Machine-learning estimates, not calculations

Task: estimate the ML-predicted HSE06 result for a complex of substitutional Li on the Hf sublattice and W replacing a Hf atom in monoclinic HfO2.
Answer: binding energy (positive if they attract) (Li_Hf(0) + W_Hf(+2) → Li_Hf–W_Hf(+2)) 0.36 eV